non-crystalline Al0.67Si0.28Sc0.05O1.64 by ML-DFT (r2SCAN) (remark: a learned potential made the glass) → predicted band gap including tail states 4.35 eV
La4Bi3Br [I4/mmm], (001)-oriented surface by ML-r2SCAN+rVV10 → work function φ 2.90 eV
t-HfO2(001)/cubic TiN(100) interface by ML-r2SCAN+rVV10 (remark: this method failed a lab check) → W_sep 1.50 J m⁻²
C14H20BN [P21/m], (001)-oriented surface, from the bulk band edges by ML-DFT (r2SCAN) → ionization energy 5.01 eV
Cu4B4TeSe7 [P1] by ML-HSE06, on the structure from r2SCAN → HSE06 electronic dielectric constant 8.0
double perovskite La2MgGeO6, substitutional Zr impurity at the La site (Zr_La) by ML-DD-RSH-CAM (remark: further charges may be stable) → (1+/0) level relative to the valence band maximum 5.89 eV
Hf-terminated SrHfO3(010) with a TiN(001) overlayer by ML-r2SCAN+rVV10 with HSE06 band edges → Schottky barrier Φn 1.50 eV
In0.1875Al0.8125As0.8125Sb0.1875–Al0.375Ga0.625P0.6875Sb0.3125 heterointerface, pseudomorphic on GaAs(001) by ML-HSE06 with spin–orbit coupling (remark: this method failed a lab check) → CBM of Al0.375Ga0.625P0.6875Sb0.3125 relative to In0.1875Al0.8125As0.8125Sb0.1875 0.12 eV
KTaO3–NaSbO3 heterointerface, pseudomorphic on SrTiO3(001) by an ML model of a dielectric-dependent hybrid with spin–orbit coupling (remark: this method failed a lab check) → VBM of KTaO3 relative to NaSbO3 0.53 eV
Ag6Zn2Au3 [R-3m] by ML-DFT (r2SCAN) → heat of formation -0.05 eV/atom
TiVO4 [C2/m] by ML-r2SCAN+U → B0 179 GPa
amorphous Si51Ta32Sr17 oxide by ML-DFT (r2SCAN) (remark: a learned potential made the glass) → formation energy per atom (ΔEf) -3.02 eV/atom
Cu2Ga2Li3S [C2], (20-1)-oriented surface by ML-DFT (r2SCAN) → specific surface energy 0.60 J m⁻²
Zr [P63/mmc], niobium dissolved at low concentration by ML-DFT (r2SCAN) → solution energy E_sol (elemental solute reference) 0.69 eV
Sc3Nb2Ge18 [P63/mmc] by ML-DFT (r2SCAN) → heat of formation -0.18 eV/atom
FeB4 contact on GaP(110) by ML-r2SCAN with HSE06 band edges (remark: this method failed a lab check) → Schottky barrier Φn 1.13 eV
C2H2N10Rb2 [P21/c] by ML-hybrid DFT (HSE06) → predicted energy band gap 5.41 eV
BaPdCrF7 [Pnma], at 300 K by ML-r2SCAN+U → lattice contribution to thermal conductivity in the isotopically pure limit 1.42 W/m-K
NdFe2Al [P4/nmm], (110)-oriented surface by ML-DFT (r2SCAN) → specific surface energy 1.36 J m⁻²
non-crystalline Y0.44Si0.37Al0.19OxNy (N/(N+O) = 0.4) by ML-r2SCAN+rVV10 (remark: a learned potential made the glass) → modulus of elasticity 129 GPa
SrHfO3–LaLu0.25Al0.75O3 heterointerface, pseudomorphic on Sr0.5Pb0.5HfO3(001) by an ML model of a dielectric-dependent hybrid with spin–orbit coupling (remark: this method failed a lab check) → VBM of SrHfO3 relative to LaAl0.75Lu0.25O3 -0.72 eV
ThMgSb3 [Pbcm], (110)-oriented surface by ML-DFT (r2SCAN) → work function φ 4.28 eV
C10H13ClN2O3S [P21] by ML-r2SCAN+rVV10 → heat of formation -0.26 eV/atom
UNb6ZnPt3Rh5 [Pm], (011)-oriented surface by ML-DFT (r2SCAN) → work function φ 4.15 eV